Learned estimates of DFT results for possibly hypothetical materials.

When NiPd₃Ag₄ (I4/mmm) is calculated with ML-r²SCAN, the E_form (SOC) is 0.03 eV/atom. We ran ML-r²SCAN on La₂F₂Sn (Cmmm) and found that its E_form (SOC) is -2.75 eV/atom. When La12Co7Al (R-3) is calculated with ML-r²SCAN, the E_form (SOC) is -0.01 eV/atom. When Y4Pd2Pt2Au (I4/mmm) is calculated with ML-r²SCAN, the E_form (SOC) is -1.03 eV/atom.